compound; space group; case; method; remark; result
Tm2Ir2Sn; P4/mbm, No. 127; -; ML-r2SCAN; -; electrical resistivity at 300 K 47 micro-ohm cm
a-Si0.53Mg0.4Y0.07O1.16N0.27; -; -; ML-r2SCAN; a learned potential made the glass; formation energy per atom (ΔEf) -2.61 eV/atom
CaAg(010) deposited on indium nitride (10-10); -; -; ML-r2SCAN+rVV10; this method failed a lab check; interfacial work of separation 1.93 J m-2
V2O5 (vanadium pentoxide); Pmmn, No. 59; Br at the O position; ML-DD-RSH-CAM; further charges may be stable; (+/0) level relative to the valence band maximum 2.50 eV
bilayer MnCl2; -; -; ML-r2SCAN+rVV10; this method failed a lab check; work of adhesion 0.188 J m-2
V3CoIr; Cmcm, No. 63; -; ML-r2SCAN; -; shear modulus G 105 GPa
a-Ge76Sb24; -; -; ML-r2SCAN; a learned potential made the glass; static dielectric constant ε0 27.4
amorphous Si58Ta31Ti11 oxide; -; -; ML-r2SCAN; a learned potential made the glass; estimated band gap (tail states included) 3.69 eV
Mg2V2SnO9; I4/mmm, No. 139; -; ML-HSE06; -; estimated Eg 4.17 eV
Li2CaP4O12; P4/nbm; -; ML-HSE06; -; estimated Eg 7.79 eV
Ba2CaTeO6; C2/m, No. 12; temperature: 300; ML-r2SCAN; -; direction-averaged phonon thermal conductivity of the isotopically pure crystal at room temperature from the Boltzmann transport equation with r2SCAN 1.33 W/(m·K)
PdIn6Sn2; Amm2; (120) surface; ML-r2SCAN; -; work function 4.09 eV